Approximate values from a learned model (not simulated directly)

When Ba₈LaDyGaCo in R3̄m is calculated with ML-r2SCAN (remark: 4f levels left out), the predicted Eg is 0.00 eV.
We ran ML-r2SCAN+rVV10 on Rb₂Li₃CuSeS₂ in C2/m and found that its predicted Eg is 1.96 eV.
We ran ML-r2SCAN on Ra3Th2TiO9 in P-3m1 and found that its predicted Eg is 3.45 eV.
When Sr₂RhFe₃Sb₄ in P4̄m2 is calculated with ML-r2SCAN, the predicted Eg is 0.00 eV.